Estimates, from a fitted model

For each compound: ML-estimated lattice constant a [Å]; ML-estimated Debye temperature θ_D [K]
YGaTe0.75W0.25O6 (P-31c) 5.487 476
La2Ti3NiN (Fd-3m, #227) 11.38 272
Li2MgF6 (P6_3mc, #186) 4.780 416
Hf9S0.1Mo3.9NiO0.84 (P6_3/mmc, #194) 8.66 247
TiNaPO (P4/nmm, #129) 3.929 382
Si0.1Ti0.9FeCo0.25Sb (F-43m, #216) 6.66 388
Ti4.928W0.08Si2.352Al0.64 (P6_3/mcm, #193) 7.80 542
Lu0.49Ce0.51VO4 (I4_1/amd, #141) 7.24 394
Ca0.8La0.0306Pr0.0052F2.2 (Fm-3m, #225) 7.33 406
Y5P3O (I4/mcm) 7.91 354
Rb2NaGaF6 (Fm-3m, #225) 8.22 344
CrNi4C5 (Fm-3m, #225) 5.230 557
Nd2.85AgIr0.15SiSe7 (P6_3, #173) 10.63 228
Ge0.05Fe1.77P0.95Ni0.96Ru0.27 (I-4, #82) 9.81 398
YFe0.65Ni1.35Si2 (I4/mmm, #139) 3.926 470
Mg3F (Pm-3m, #221) 3.938 452
SrIn2Sn (Fm-3m, #225) 6.52 173
MgAu2Cl8 (P4/mcc, #124) 8.04 141
Tm0.63Dy0.37Al2 (Fd-3m) 7.95 385
K4PbS3 (P4/ncc, #130) 8.78 182
LiZn0.4Ga0.6 (Fd-3m, #227) 7.14 374
K5AuSi2 (P6_3/mmc, #194) 7.53 190
LaAgCdP2 (P-3m1) 4.307 270
Pr3B10Ir29N4 (P4/nmm) 8.82 297